Learned estimates of DFT results for materials that may not exist (not first-principles results).

Pd8 Si1 Ti2 (#71) by ML-r²SCAN => fraction of incident sunlight absorbed by an opaque specimen 42 %
Mg1 Mn1 Ru1 Si2 (#119) by ML-r²SCAN => fraction of incident sunlight absorbed by an opaque specimen 47 %
Ir4Hg3Ge (I4/mmm) by ML-r²SCAN => fraction of incident sunlight absorbed by an opaque specimen 41 %
Ag3 Ca2 Ga1 La2 (#36) by ML-r²SCAN => fraction of incident sunlight absorbed by an opaque specimen 38 %
Co1 Ir1 Zn2 (#123) by ML-r²SCAN => fraction of incident sunlight absorbed by an opaque specimen 38 %
Au1 Ir1 Ni2 (#123) by ML-r²SCAN => fraction of incident sunlight absorbed by an opaque specimen 26 %
Ba5AuN (C2/c) by ML-r²SCAN => fraction of incident sunlight absorbed by an opaque specimen 56 %
Ba3 C4 Fe1 (#12) by ML-r²SCAN => fraction of incident sunlight absorbed by an opaque specimen 62 %
As4 Ga1 Pd1 Rb1 Rh2 Sr1 (#8) by ML-r²SCAN => fraction of incident sunlight absorbed by an opaque specimen 52 %
Ag5 Ba3 Ge1 Pd2 Sr2 (#9) by ML-r²SCAN => fraction of incident sunlight absorbed by an opaque specimen 47 %
Ge5 Ni3 Y2 (#72) by ML-r²SCAN => fraction of incident sunlight absorbed by an opaque specimen 43 %
Al1 As1 Nb1 O6 (#163) by ML-r²SCAN => fraction of incident sunlight absorbed by an opaque specimen 73 %